Properties predicted by machine learning for possibly hypothetical materials:

Te5GdMg4 in No. 43 was studied in ML-DFT (r2SCAN), where its DOS at the Fermi level equals 0.201 per eV per atom.